formula  space group  method  elastic constant (C44) [GPa]
tetragonal La3Ga4H  I4/mcm, tetragonal  ML-r2SCAN  43.0